Surrogate-model predictions

Compound & Theory & Remark & Result \\
\hline
Mo3Te4(11-20) (R-3)/BaGeF6(01-12) (R-3m) interface & ML-estimated r²SCAN+rVV10 & this method failed a lab check: work of separation & ideal work of separation (W_sep) 0.31 J m-2 \\
Al2O3(01−12) (corundum structure)–Sr(001) interface & ML-estimated r²SCAN+rVV10 & this method failed a lab check: a work of adhesion's change between two substrates & separation work 0.87 J m-2 \\
Ni2Ge(001) (Pnma)/Ta2Se(001) (P4/nmm) interface & ML-estimated r²SCAN+rVV10 & - & ideal work of separation (W_sep) 1.33 J m-2 \\
Ta3Al2C(100) (P4132)/SiO2(001) (I-42d) interface & ML-estimated r²SCAN+rVV10 & this method failed a lab check: work of separation & ideal work of separation (W_sep) 2.78 J m-2 \\
P-62m Pd2Si(0001) on C2/c Nb2O5(100) & ML-estimated r²SCAN+rVV10 & this method failed a lab check: work of separation & ideal work of separation (W_sep) 1.14 J m-2 \\
NbRu(101) (P4/mmm)/Nd2O2Se(01-11) (P-3m1) interface & ML-estimated r²SCAN+rVV10 & this method failed a lab check: work of separation & ideal work of separation (W_sep) 1.74 J m-2 \\
Ta5N6(0001) (P63/mcm)/Mo(111) (Im-3m) interface & ML-estimated r²SCAN+rVV10 & - & ideal work of separation (W_sep) 3.48 J m-2 \\
CoB(001) (Pnma)/ScGe(001) (Cmcm) interface & ML-estimated r²SCAN+rVV10 & - & ideal work of separation (W_sep) 3.38 J m-2 \\
Ca2Ge(011) (Pnma)/Gd2Sn2O7(110) (Fd-3m) interface & ML-estimated r²SCAN+rVV10 & - & ideal work of separation (W_sep) 1.54 J m-2 \\
Zr3Al3C5(0001) (P63/mmc)/Pd4Se(100) (P-421c) interface & ML-estimated r²SCAN+rVV10 & - & ideal work of separation (W_sep) 3.86 J m-2 \\
P-31c Ti3O(0001) on P63/mmc Co(0001) & ML-estimated r²SCAN+rVV10 & - & ideal work of separation (W_sep) 5.28 J m-2 \\
Li2ZrF6(10-10) (P-31m)/LuN(100) (Fm-3m) interface & ML-estimated r²SCAN+rVV10 & - & ideal work of separation (W_sep) 0.94 J m-2 \\
Mo3Si(100) (Pm-3n)/Si2CN4(100) (Aea2) interface & ML-estimated r²SCAN+rVV10 & this method failed a lab check: work of separation & ideal work of separation (W_sep) 2.07 J m-2 \\
W(110) (Pm-3n)/WN(10-10) (P-6m2) interface & ML-estimated r²SCAN+rVV10 & - & ideal work of separation (W_sep) 3.73 J m-2 \\
Cu(001) on YF3(001) (β-YF3 structure) & ML-estimated r²SCAN+rVV10 & this method failed a lab check: a work of adhesion's change between two substrates & separation work 0.67 J m-2 \\
Mg(10-10) (P63/mmc)/La4Ti3O12(01-12) (R-3) interface & ML-estimated r²SCAN+rVV10 & this method failed a lab check: work of separation & ideal work of separation (W_sep) 1.1 J m-2 \\
BN(110) (zinc blende structure)–Pb(001) interface & ML-estimated r²SCAN+rVV10 & this method failed its lab check & separation work 0.59 J m-2 \\
Y2BiO2(103) (I4/mmm)/RbHoO2(10-14) (R-3m) interface & ML-estimated r²SCAN+rVV10 & this method failed a lab check: work of separation & ideal work of separation (W_sep) 0.9 J m-2 \\
CuSe2(101) (Pnnm)/HoS(100) (Fm-3m) interface & ML-estimated r²SCAN+rVV10 & - & ideal work of separation (W_sep) 1.51 J m-2 \\
Pm-3m BaMoO3(100) on P6/mmm BaAg5(10-10) & ML-estimated r²SCAN+rVV10 & - & ideal work of separation (W_sep) 1.36 J m-2 \\
AgLaOS(102) (P4/nmm)/LiI(110) (Fm-3m) interface & ML-estimated r²SCAN+rVV10 & - & ideal work of separation (W_sep) 0.68 J m-2 \\
Co2Si(001) (Pnma)/Zr2InN(0001) (P63/mmc) interface & ML-estimated r²SCAN+rVV10 & - & ideal work of separation (W_sep) 4.37 J m-2 \\
Hf2Te(001) (C2/m)/TiSi(110) (Pnma) interface & ML-estimated r²SCAN+rVV10 & - & ideal work of separation (W_sep) 1.47 J m-2 \\
R-3c Ti2O3(01-12) on P63mc ZnO(11-20) & ML-estimated r²SCAN+rVV10 & this method failed a lab check: work of separation & ideal work of separation (W_sep) 2.5 J m-2 \\